Estimates for ideal, clean interfaces

Calculations on P63/mmc Tl(10-11) on Pnma HfSi(001) with ML-r2SCAN+rVV10 yield a work of separation of 1.4 J/m². With ML-r2SCAN+rVV10, we obtain for an AlP(110)/CaMg2As2(0001) junction a work of separation of 0.9 J/m².